Surrogate-model predictions

Calculations on cubic Cu<sub>3</sub>VS<sub>4</sub> (110)/cubic GaP (110) with ML-estimated r2SCAN+rVV10 yield a separation work of 0.97 J/m^2.

With ML-estimated r2SCAN+rVV10, we obtain for tetragonal BaTiO<sub>3</sub> (100)/cubic Cu<sub>3</sub>TaS<sub>4</sub> (100) a separation work of 1.07 J/m^2.

With ML-estimated r2SCAN+rVV10, we obtain for Fdd2 Sr3P4(010) on F-43m SiGe(110) a separation work of 1.23 J/m^2.

With ML-estimated r2SCAN+rVV10, we obtain for tetragonal CuAl<sub>2</sub> (101)/tetragonal Ta<sub>2</sub>Se (001) a separation work of 0.53 J/m^2.

With ML-estimated r2SCAN+rVV10, we obtain for P-6m2 MoC(10-10) on Pm-3m BaMoO3(111) a separation work of 3.88 J/m^2.

Calculations on monoclinic Pt<sub>6</sub>Si<sub>5</sub> (001)/orthorhombic MoO<sub>3</sub> (100) with ML-estimated r2SCAN+rVV10 (remark: this method failed a lab check: work of separation) yield a separation work of 1.1 J/m^2.

With ML-estimated r2SCAN+rVV10, we obtain for half-Heusler NbFeSb (110)/cubic PbS (110) a separation work of 2.11 J/m^2.

Calculations on orthorhombic Ag<sub>5</sub>SbS<sub>4</sub> (010)/trigonal CaMg<sub>2</sub>As<sub>2</sub> (0001) with ML-estimated r2SCAN+rVV10 yield a separation work of 0.54 J/m^2.

Calculations on orthorhombic Ir<sub>2</sub>Si (001)/cubic SrF<sub>2</sub> (111) with ML-estimated r2SCAN+rVV10 (remark: this method failed a lab check: work of separation) yield a separation work of 0.48 J/m^2.

Calculations on bcc W (110)/monoclinic ZrO<sub>2</sub> (110) with ML-estimated r2SCAN+rVV10 (remark: this method failed a lab check: work of separation) yield a separation work of 1.97 J/m^2.

Calculations on orthorhombic BiF<sub>3</sub> (101)/α-SrBr<sub>2</sub> (110) with ML-estimated r2SCAN+rVV10 yield a separation work of 0.64 J/m^2.

With ML-estimated r2SCAN+rVV10, we obtain for fcc Ac (111)/cubic GaAs (111)B (remark: this method failed a lab check: work of separation) a separation work of 2.24 J/m^2.

With ML-estimated r2SCAN+rVV10, we obtain for Ru(0001) on Si-ended W5Si3(110) (W5Si3 structure) (remark: this method has passed no lab check, and failed one on pairs that react) an ideal work of separation (W<sub>sep</sub>) of 4.44 J/m^2.

With ML-estimated r2SCAN+rVV10, we obtain for hexagonal GaS (0001)/cubic BP (111)B a separation work of 0.24 J/m^2.

With ML-estimated r2SCAN+rVV10, we obtain for Ni(001) on Mo2C(111) (ζ-Fe2N structure) (remark: this method has passed no lab check, and failed one on pairs that react) an ideal work of separation (W<sub>sep</sub>) of 3.91 J/m^2.

With ML-estimated r2SCAN+rVV10, we obtain for tetragonal V<sub>5</sub>Si<sub>3</sub> (101)/hexagonal Ti<sub>2</sub>AlC (0001) a separation work of 4.33 J/m^2.

With ML-estimated r2SCAN+rVV10, we obtain for Fm-3m Au(110) on Fm-3m LaH2(111) a separation work of 2.38 J/m^2.

With ML-estimated r2SCAN+rVV10, we obtain for Sc (0001) on a lithium niobate-structured LiTaO<sub>3</sub> (10−10) substrate (remark: this method failed a lab check: a work of adhesion's change between two substrates) an ideal work of separation (W<sub>sep</sub>) of 2.29 J/m^2.

Calculations on tetragonal TaP (001)/orthorhombic IrSi (101) with ML-estimated r2SCAN+rVV10 yield a separation work of 4.71 J/m^2.

With ML-estimated r2SCAN+rVV10, we obtain for bcc V (100)/rhombohedral Sr<sub>2</sub>NI (0001) (remark: this method failed a lab check: work of separation) a separation work of 0.41 J/m^2.

With ML-estimated r2SCAN+rVV10, we obtain for Ti (0001) on a wolframite-structured InTaO<sub>4</sub> (−111) substrate (remark: this method failed a lab check: a work of adhesion's change between two substrates) an ideal work of separation (W<sub>sep</sub>) of 3.61 J/m^2.

With ML-estimated r2SCAN+rVV10, we obtain for P63/mmc AuSn(10-11) on P-3m1 CaO2H2(0001) (remark: this method failed a lab check: work of separation) a separation work of 0.38 J/m^2.

Calculations on Fd-3m Ge(110) on R-3m LaCuO2(01-12) with ML-estimated r2SCAN+rVV10 yield a separation work of 0.9 J/m^2.

Calculations on P4/nmm CuMnAs(001) on Cmc21 SrBi2Ta2O9(100) with ML-estimated r2SCAN+rVV10 (remark: this method failed a lab check: work of separation) yield a separation work of 1.66 J/m^2.

With ML-estimated r2SCAN+rVV10, we obtain for P-31m BaSb2O6(10-11) on P63/mmc AgCoO2(0001) a separation work of 1.09 J/m^2.

With ML-estimated r2SCAN+rVV10, we obtain for cubic Ir (111)/orthorhombic Ta<sub>3</sub>N<sub>5</sub> (110) (remark: this method failed a lab check: work of separation) a separation work of 2.2 J/m^2.

Calculations on Ir (111) on a VSi-terminated A15-structured V<sub>3</sub>Si (001) substrate with ML-estimated r2SCAN+rVV10 (remark: this method has passed no lab check, and failed one on pairs that react) yield an ideal work of separation (W<sub>sep</sub>) of 5.84 J/m^2.

Calculations on L12 VRh<sub>3</sub> (111)/cubic NiAl (111) with ML-estimated r2SCAN+rVV10 yield a separation work of 4.19 J/m^2.

Calculations on hexagonal Ru (10-11)/rhombohedral ScAlCO (10-11) with ML-estimated r2SCAN+rVV10 (remark: this method failed a lab check: work of separation) yield a separation work of 2.78 J/m^2.

Calculations on cubic TmMg (110)/rock-salt NdSb (100) with ML-estimated r2SCAN+rVV10 yield a separation work of 1.49 J/m^2.

With ML-estimated r2SCAN+rVV10, we obtain for cubic PdCu<sub>3</sub> (111)/orthorhombic In<sub>4</sub>Te<sub>3</sub> (010) (remark: this method failed a lab check: work of separation) a separation work of 0.86 J/m^2.

With ML-estimated r2SCAN+rVV10, we obtain for δ-Ni<sub>2</sub>Si (100)/SnSe (100) (Pnma) (remark: this method failed a lab check: work of separation) a separation work of 1.46 J/m^2.